{"compound": "Nb", "space_group": "Pm-3n", "system": "dilute Ti solute", "method": "ML-r²SCAN", "heat of solution from its element [eV]": 0.06}
{"compound": "melt-quenched amorphous Sb₁₈Se₄₉Si₃₃", "method": "ML-r2SCAN+D3", "remark": "a learned potential made the glass", "formation energy [eV/atom]": -0.20}